Values estimated by a neural network for possibly hypothetical materials (not calculations)

Calculations on a (0 0 1) slab of MgMnNi2 in P4/mmm with ML-r²SCAN yield a surface energy of 1.65 J/m2. With ML-r²SCAN+rVV10, we obtain for SrYAgSe2S in P3 (remark: without LO-TO splitting) a highest zone-center phonon frequency of 261 cm-1. Calculations on Pt diffusing interstitially in Sc4Pt5Cu in P4/mmm (path: the easiest) with ML-r²SCAN on a learned potential's paths yield a migration barrier of 0.49 eV. With ML-r²SCAN on a learned potential's paths, we obtain for Fe migration by the vacancy mechanism in Fe2TeO6 in P42/mnm (charge: 1, path: the easiest) a migration barrier of 1.91 eV. Calculations on CuZn(110)/1L-PtS2 with ML-r²SCAN+rVV10 with HSE06 band edges (remark: this method failed a lab check) yield an electron barrier of 1.01 eV. Calculations on Li2MnGeSe4 in Pmn21 with ML-r²SCAN+rVV10 yield a mean lattice thermal conductivity with one isotope of each element at 300 K by the Boltzmann equation in r2SCAN of 4.7 W/(m K). With ML-r²SCAN, we obtain for Bi in hcp Co at 700 K a free energy of segregation to grain boundaries of -0.95 eV. With ML-r²SCAN+rVV10, we obtain for NiCo2O6 in C2/m a predicted band gap of 0.41 eV.